Machine-learning estimates, not calculations

When Pm-3m Ti3AlC(100) on I-42d ZnGeAs2(110) is calculated with estimated r2SCAN+rVV10 (remark: this method failed a lab check: work of separation), the interface separation energy is 2.2 J m-2.
We ran estimated r2SCAN+rVV10 on LuIr2 (100)/SrCuAs (10-10) (remark: this method failed a lab check: work of separation) and found that its interface separation energy is 2.2 J m-2.
We ran estimated r2SCAN+rVV10 on TiTc (110)/VB2 (10-12) and found that its interface separation energy is 4.7 J m-2.
We ran estimated r2SCAN+rVV10 on PdHg (111)/GaSb (100) (remark: this method failed a lab check: work of separation) and found that its interface separation energy is 1.8 J m-2.
When Nb3Te4 (10-10)/AuZn (100) is calculated with estimated r2SCAN+rVV10, the interface separation energy is 1.5 J m-2.
When Ta5B6 (010)/BaZnOS (010) is calculated with estimated r2SCAN+rVV10 (remark: this method failed a lab check: work of separation), the interface separation energy is 0.9 J m-2.
We ran estimated r2SCAN+rVV10 on HfH2 (112)/WSe2 (0001) (remark: this method failed a lab check: work of separation) and found that its interface separation energy is 1 J m-2.
We ran estimated r2SCAN+rVV10 on Fm-3m Ag(111) on P6/mmm YCu5(10-10) and found that its interface separation energy is 2.4 J m-2.
We ran estimated r2SCAN+rVV10 on P41212 Ti5Si4(001) on R-3c IrF3(10-11) (remark: this method failed a lab check: work of separation) and found that its interface separation energy is 4.5 J m-2.
We ran estimated r2SCAN+rVV10 on P4/mbm Ta3B2(100) on Fd-3m Fe3O4(111) and found that its interface separation energy is 3.9 J m-2.
When cubic HfO2 (110)/YAlO3 (100) is calculated with estimated r2SCAN+rVV10, the interface separation energy is 2.5 J m-2.
We ran estimated r2SCAN+rVV10 on YSi (010)/Sb (01-15) and found that its interface separation energy is 1.5 J m-2.